magnesium bromide (MgBr$_{2}$) (P$\bar{3}$m1, no. 164), (10$\bar{1}$1) slab, from the bulk band edges / ML-HSE06 / ionisation energy: 8.23 eV